Rough figures, taken from calculations and perturbed at random

[approximate HSE06] cubic Sc2O3, first-neighbour pair formed by a vacancy on the O sublattice and an empty O lattice site: ε(+2/+1) measured down from the conduction band edge = 1.92 eV
[approximate HSE06] wurtzite AlN, B_Al-N_i pair (remark: the host may rearrange around B_Al–N_i(-3); B_Al–N_i(-3) may not be converged): depth of the -1/-3 level below the CBM = 0.26 eV
[approximate HSE06] 4H-SiC, Si-on-C substitution paired with Al occupying one Si site at nearest-neighbour distance (remark: Al_Si–Si_C(+5) may not be converged; Al_Si–Si_C(+4) may not be converged): charge transition level (+5/+4) below the conduction band minimum = 3.24 eV
[approximate HSE06] polar orthorhombic HfO2, oxygen vacancy: energy of the +2/+1 transition below the conduction band bottom = 2.59 eV
[approximate HSE06] α-quartz GeO2, substitutional phosphorus on the germanium sublattice (remark: the host may rearrange around P_Ge(-1)): charge transition level (+1/-1) below the conduction band minimum = -0.33 eV
[approximate HSE06] rock-salt MgO, nearest-neighbour configuration of F occupying one O site and F occupying one O site: depth of the +2/0 level below the CBM = 0.93 eV
[approximate HSE06] β-Si3N4, nearest-neighbor pair of substitutional carbon on the nitrogen sublattice and aluminum in place of one silicon atom: transition level below conduction band (-1/-2) = 2.62 eV
[approximate HSE06] cubic Y2O3 in Ia-3, vacancy left by a missing O atom next to a vacancy on the O sublattice: energy of the +1/0 transition below the conduction band bottom = 1.97 eV